Estimated by a model fitted to DFT

[ML-hybrid DFT (HSE06)] wurtzite aluminum nitride, magnesium dopant on an aluminum site adjacent to an arsenic dopant on a nitrogen site (remark: shallow levels aren't counted): trap depth Ec − Et (3+/4+) = 5.15 eV
[ML-hybrid DFT (HSE06)] monoclinic ordered Hf0.5Zr0.5O2 (Pc, #7), interstitial oxygen adjacent to a magnesium dopant on a zirconium site, compositionally ordered alloy (remark: shallow levels aren't counted): trap depth Ec − Et (4−/2−) = 2.96 eV
[surrogate hybrid DFT (HSE06)] 4H-silicon carbide (P63mc, #186), interstitial lithium atom adjacent to an arsenic dopant on a silicon site (remark: shallow levels aren't counted): trap depth Ec − Et (0/2+) = 0.73 eV